crystal & method & work per unit area to rigidly separate the interface [J m⁻²] \\
\hline
Cu(100)/1L PdSe2 & ML-r2SCAN+rVV10 & 2.01 \\
TiTe2/1L GeS & ML-r2SCAN+rVV10 & 0.30 \\
monolayer MoS2 on Cu3Au(111) & ML-r2SCAN+rVV10 & 0.84 \\
ZrTe2/1L BiOBr & ML-r2SCAN+rVV10 & 0.21 \\
PdBi2/1L ZrS3 & ML-r2SCAN+rVV10 & 0.36 \\
monolayer WSi2N4 on Sb(01-12) & ML-r2SCAN+rVV10 & 0.32 \\
RhTe2/1L ZrNCl & ML-r2SCAN+rVV10 & 0.22 \\
Ag(110)/1L MoTe2 & ML-r2SCAN+rVV10 & 0.80 \\
Mo(111)/1L PtTe2 & ML-r2SCAN+rVV10 & 2.62 \\
Sb(01-12)/1L ZrSe2 & ML-r2SCAN+rVV10 & 0.36 \\
Re(10-10)/1L arsenene & ML-r2SCAN+rVV10 & 3.56 \\
monolayer PtTe2 on graphite & ML-r2SCAN+rVV10 & 0.28 \\
Cd(0001)/1L WS2 & ML-r2SCAN+rVV10 & 0.44 \\
monolayer MoTe2 on Mo(100) & ML-r2SCAN+rVV10 & 2.05 \\
monolayer PtTe2 on In(101) & ML-r2SCAN+rVV10 & 0.57 \\
TiS2/1L PtTe2 & ML-r2SCAN+rVV10 & 0.31 \\